compound  symmetry  theory  C<sub>66</sub> [GPa]
intermetallic La<sub>2</sub>Rh<sub>2</sub>Pt<sub>3</sub>  C2/m, no. 12  ML-DFT (r2SCAN)  47.3